Estimates, from a fitted model

# ML-estimated electron affinity EA [electron volts]; ML-estimated bulk modulus [gigapascals]
KSnCl$_{3}$ (potassium tin chloride), 2.61 16.7
Zn$_{0.55}$Sn$_{1.45}$N$_{2}$ (zinc tin nitride), 4.29 132
GeH$_{5}$CBr$_{3}$N$_{2}$ (Pm$\bar{3}$m), 3.56 11.2
GeO, 3.72 39.6
CuI2, 4.38 17.6
AlP$_{3}$N$_{3}$I$_{3}$Cl$_{6}$, 3.18 11.6
AgCd2AlS4, 4.30 63
H$_{6}$PtCNBr$_{3}$, 3.84 13.3
SnGe$_{2}$CH$_{5}$Br$_{3}$, 3.31 12.7
Sn2BiS0.73Se1.27I3, 4.00 22.7
Zr$_{3}$H$_{26}$C$_{3}$N$_{5}$Cl$_{11}$, 2.92 14.2
H$_{2}$Se, 2.66 7.9
La0.182Ir0.728Se2, 4.32 109
K$_{0.6}$Na$_{0.4}$Br (potassium sodium bromide), 0.74 17.1
CsLi$_{2}$As (cesium lithium arsenide) (Fm$\bar{3}$m), 1.44 18.6
PdCl$_{4}$ (palladium chloride), 5.57 15.7